The following values are all machine-learning estimates of the named functional's results, rather than calculations or measurements. Some random noise has been added.

[ML-estimated r²SCAN] The interface segregation energy for substitutional germanium on the Si site at the interface that Si(110) forms with YC2 (remark: an idealized interface) is -0.3 eV.
ML-estimated r²SCAN | sulfur on the Si sublattice at the interface between AgZn and Si(111) (remark: an idealized interface) | segregation energy (final minus initial energy as the dopant leaves the semiconductor interior for the best interface site) | -2.1 eV
ML-estimated r²SCAN+rVV10 predicts the relaxed interfacial work of separation for Pd(001) in contact with delafossite-structured PtCoO2(01-12) across an interface containing 4.3 atoms/nm² of magnesium (remark: this method has passed no lab check, and failed one on pairs that react) to be 2.2 J/m2.
The ML-estimated r²SCAN+rVV10 work of adhesion (energy per area to part the interface into relaxed surfaces, leaving the impurity where the energy is lower) for Pt(111) bonded to rock salt-structured MgO(110) with 4.6 atoms/nm² of manganese in between (remark: this method failed a lab check: a work of adhesion's change between two substrates) is 3.0 J/m2.
For the interstitial binding energy (relative to the existing neutral cluster and a distant neutral interstitial, positive if bound) for a dopant-vacancy complex of composition Sn4V in diamond cubic Si (Fd-3m, #227) with one gold atom in an interstitial position attached, the ML-estimated HSE value is 2.55 eV.
Here the work of separation (relaxed separated slabs minus the joined interface, per unit area, with the impurity on its preferred side) for a layer of Ni(001) on a substrate of ZrO2(100) (polar orthorhombic hafnia type) with 0.33 ML of sulfur sandwiched between them (remark: not checked against measurements) is given by ML-estimated r²SCAN as 0.10 J/m2.
ML-estimated r²SCAN | Cd(0001) bonded to SiC(110) (zinc blende type) with sulfur impurities at 3.1e14 cm⁻² in between (remark: not checked against measurements) | relaxed work of separation | 1.0 J/m2
The predicted segregation energy (best interface site versus semiconductor bulk, negative values favour pile-up) for an extra iron atom between lattice sites at the Ni5Ga3/Si(111) interface (remark: an idealized interface), using ML-estimated r²SCAN, is -1.7 eV.
Within the ML-estimated HSE approximation, the association energy for neutral defects (positive = bound) for a pair made of Li at an interstitial site and a Co atom occupying a Si lattice site (Li_i–Co_Si) in zircon (ZrSiO4) takes the value about 5.38 eV.
If you need the bulk-to-interface transfer energy (dopant energy at the best interface site minus that in the semiconductor) for the zinc interstitial at the junction of NbSi2 and SiGe(001) (remark: an idealized interface), ML-estimated r²SCAN gives -1.9 eV.
In the ML-estimated HSE description of one ruthenium atom adsorbed on the sheet directly beside the C_S substitutional defect in ML MoS2, the association energy (energy released on pairing, with all species neutral) is 3.1 eV.
The ML-estimated r²SCAN+rVV10 functional places the relaxed work of separation for Au(111) in contact with monoclinic tungsten trioxide-structured WO3(001) across an interface containing aluminum at 0.40 monolayer coverage (remark: this method failed a lab check: a work of adhesion's change between two substrates) at 1.5 J/m2.
The value we adopt for the ML-estimated r²SCAN relaxed work of separation (impurity left on the energetically preferred surface) of NiAl(110) bonded to Ti-terminated aluminium diboride-structured TiB2(0001) with magnesium at an areal density of 3.4 nm^-2 in between (remark: not checked against measurements) is 1.5 J/m2.
The segregation energy obtained with ML-estimated r²SCAN for the Yb3Si5 (AlB2 type with ordered vacancies)/SiGe(001) interface with an extra hydrogen atom between lattice sites (remark: an idealized interface) is -1.4 eV.
Q: What is the ML-estimated r²SCAN segregation energy per dopant atom for magnesium on the Si sublattice at the a-Hf0.5Zr0.5O1.45N0.36/Si(001) interface (remark: an idealized interface; a learned potential made the glass)? A: -1.98 eV.
